Estimated by a model fitted to DFT

When Ca on Ga's site next to Sb on Ga's site in β-Ga2O3 (C2/m) is calculated with ML-estimated HSE06, the pair binding energy (> 0 is attractive) for Ca_Ga (q = -1) + Sb_Ga (q = 0) ⇌ (Ca_Ga-Sb_Ga) (q = -1) is 0.13 eV. We ran surrogate HSE06 on La on Hf's site next to O on Hf's site in HfO2 (Pca21) (remark: shallow levels aren't counted) and found that its trap depth E_c − E_t (-1/-2) is 2.77 eV. We ran estimated HSE06 on a tin–carbon defect pair (Sn_Al–C_O) in α-Al2O3 (remark: shallow levels aren't counted) and found that its trap level E_t − E_v (-1/-3) is 7.14 eV. When vacancy-mediated chlorine diffusion on the carbon sublattice in SiC (P6_3mc) (4H, charge state -1) is calculated with ML-predicted HSE06, the migration barrier is 3.71 eV. When Mn migration by the interstitial mechanism in GaSb (F-43m) (zinc-blende, charge 0) is calculated with ML-predicted r²SCAN, the migration barrier is 0.34 eV. We ran estimated HSE06 on a titanium–tellurium defect pair (Ti_i–Te_O) in anatase (TiO2) (remark: shallow levels aren't counted) and found that its trap level E_t − E_v (+3/+2) is 3.24 eV. When a lithium–vacancy defect pair (Li_i–Va_Sn) in rutile SnO2 is calculated with estimated HSE06, the pair binding energy (> 0 is attractive) for Va_Sn (q = -1) + Li_i (q = +1) ⇌ (Va_Sn-Li_i) (q = 0) is 1.9 eV. We ran ML-HSE06 on Sc migration by the interstitial mechanism in Si (Fd-3m) (diamond-cubic, charge +1) and found that its migration barrier is 1.64 eV. When a nitrogen–fluorine defect pair (N_i–F_i) in wurtzite GaN is calculated with ML-HSE06, the pair binding energy (> 0 is attractive) for F_i (q = -1) + N_i (q = 0) ⇌ (F_i-N_i) (q = -1) is 0.58 eV. We ran estimated HSE06 on a zinc–carbon defect pair (Zn_La–C_O) in A-La2O3 and found that its pair binding energy (> 0 is attractive) for C_O (q = +4) + Zn_La (q = -1) ⇌ (C_O-Zn_La) (q = +3) is 2.62 eV. When C migration by the interstitial mechanism in SnO (P4/nmm) (tetragonal, charge +2) is calculated with surrogate r²SCAN, the migration barrier is 1.06 eV. When a vacancy–silicon defect pair (Va_Zn–Si_Te) in zinc-blende ZnTe is calculated with ML-predicted HSE06 (remark: shallow levels aren't counted), the trap level E_t − E_v (-1/-2) is 0.76 eV.